# ML estimates for possibly hypothetical materials (not simulated directly)

With ML-r2SCAN+rVV10, we obtain for amorphous Sn31In25Te22Ga22 oxide (remark: a learned potential made the glass) a ΔE_f of -1.73 eV atom⁻¹.

With an ML model of the study of a defect (r2SCAN+rVV10, against HSE06's band edges), we obtain for C_P in Al₆AsP₅ (Cm) (remark: further charges may be stable) a formation energy of the defect with the Fermi level at mid-gap, under growth conditions that favour it of 1.07 eV.

Calculations on a rhombohedral InGaZnO₄(112̄0)/orthorhombic SrCaSn(101) stack with ML-r2SCAN+rVV10 (remark: this method failed a lab check) yield a W_sep of 2.07 J/m^2.

Calculations on an YGa₂/InGaP₂(110) stack with ML-r²SCAN yield an interface energy of 0.20 J/m^2.

With ML-r²SCAN, we obtain for NaLa₃GeSe₇ (I4/mmm) a m_h of 0.92 m_0.

Calculations on N_Te in CdTe (P6₃mc) with ML-r2SCAN+rVV10 with HSE06 band edges (remark: further charges may be stable) yield an acceptor level (0/-1) above E_v of 0.07 eV.

Calculations on amorphous Nb₀.₆Lu₀.₄O₂.₁ with ML-r2SCAN+rVV10 (remark: a learned potential made the glass) yield a dens. of 6.20 g cm⁻³.

Calculations on K₂CoGaO₄ (P2₁) with ML-HSE06 yield an enthalpy of formation of -1.63 eV atom⁻¹.

With ML-r2SCAN+rVV10, we obtain for Cmcm ZrGe2(010) on P63/mmc MoTe2(0001) (remark: this method failed a lab check) a W_sep of 1.02 J/m^2.

Calculations on V_F in NaGdPd₂F₈ (I422) with ML-HSE06 (remark: further charges may be stable) yield an acceptor level (0/-1) above E_v of 3.15 eV.

Calculations on a hexagonal Hf₂S(101̄2)/rhombohedral BaSnF₆(101̄0) stack with ML-r2SCAN+rVV10 (remark: this method failed a lab check) yield a W_sep of 3.87 J/m^2.

Calculations on SrCeMoO₆F (C2/c) with ML-r²SCAN yield a K_0 of 65 GPa.

Calculations on V(110) on top of rutile-type SiO₂(100) with ML-r2SCAN+rVV10 (remark: this method failed a lab check) yield a W_sep of 1.43 J/m^2.

With ML-r²SCAN, we obtain for crystalline Hf₃Cd/a-HfSiO₄ (remark: a learned potential made the glass) an ideal work of separation with unrelaxed surfaces of 2.68 J/m^2.

With ML-r2SCAN+rVV10, we obtain for the (0001) surface of Cs3P (P63/mmc) (from the bulk band edges) an ionisation energy of 1.72 eV.

Calculations on the a-Ti₀.₈Sc₀.₂O₁.₉–GaAs interface with ML-r2SCAN with hybrid band edges (remark: a learned potential made the glass; this method failed a lab check) yield a conduction band offset (Ti₀.₈Sc₀.₂O₁.₉ relative to GaAs) of 0.73 eV.

With ML-HSE06 + spin-orbit coupling, we obtain for In0.5Al0.5P/In0.1875Al0.5625Ga0.25As on Si0.21875Ge0.78125(110) (remark: this method failed a lab check) a conduction-band offset (In₀.₁₈₇₅Al₀.₅₆₂₅Ga₀.₂₅As minus In₀.₅Al₀.₅P) of 0.10 eV.

Calculations on Ag₃Al₈Ga (C2) with ML-r²SCAN yield an enthalpy of formation of 0.02 eV atom⁻¹.

With ML-HSE06, we obtain for SrPdO₃ (Pnma) a predicted band-gap energy of 1.40 eV.

Calculations on a rhombohedral Al₂O₃(0001)/orthorhombic PdGe(101) stack with ML-r2SCAN+rVV10 (remark: this method failed a lab check) yield a W_sep of 1.18 J/m^2.

Calculations on AsTe₄Br (C2/c) with ML-r2SCAN+rVV10 yield an isotopically pure average lattice thermal conductivity at 300 K (r2SCAN, BTE) of 0.87 W/(m·K).

With ML-r²SCAN, we obtain for a dilute Se impurity in Rh (I4/mmm) a solution energy referenced to the solute's elemental chemical potential of 1.07 eV.

Calculations on Ir(111) on top of TiAl-terminated Ti₃AlC(111) with ML-r2SCAN+rVV10 (remark: this method failed a lab check) yield a W_sep of 6.18 J/m^2.

With ML-HSE06, we obtain for SrMo₃O₁₀(100) surface (P2₁/c) (from the bulk band edges) an ionisation energy of 8.70 eV.

Calculations on Rb3VTe2Se2 (P-42m) with ML-r2SCAN+rVV10 (remark: without LO-TO splitting) yield a highest optical phonon frequency at Γ of 333 cm^-1.

With ML-HSE06, we obtain for KCd₂Br₅ (I4/mcm) a predicted band-gap energy of 3.55 eV.

Calculations on Sc5Sn3 on Si(111) with ML-r²SCAN yield an interface energy of 0.26 J/m^2.

With ML-r²SCAN, we obtain for SmMo₁₈Pb₃Se₂₅ (P1) (remark: 4f levels left out) a predicted band-gap energy of 0.00 eV.

Calculations on In0.3125Ga0.6875P/In0.4375Al0.5Ga0.0625As0.6875P0.3125 on GaAs(001) with ML-HSE06 + spin-orbit coupling (remark: this method failed a lab check) yield a valence-band offset (In₀.₃₁₂₅Ga₀.₆₈₇₅P minus In₀.₄₃₇₅Al₀.₅Ga₀.₀₆₂₅As₀.₆₈₇₅P₀.₃₁₂₅) of -0.13 eV.

Calculations on Ni₃Al₂Si₃ (Amm2) with ML-r²SCAN yield a shear modulus G of 83 GPa.

Calculations on the a-BeO₀.₆₁N₀.₂₆–4H-SiC interface with ML-r2SCAN with hybrid band edges (remark: a learned potential made the glass; this method failed a lab check) yield a conduction band offset (Be₁O₀.₆₁N₀.₂₆ relative to 4H-SiC) of 1.76 eV.

With ML-r2SCAN+rVV10, we obtain for Pb3BiS2 (P-3m1) a shear modulus G of 20.6 GPa.